These calculated values have been blurred a little, so none is exact

Task: estimate the approximate HSE06 result for a nearest-neighbor pair of a H interstitial and W at a Hf site in monoclinic HfO2 (P21/c).
Answer: transition level above valence band (+1/0) 3.22 eV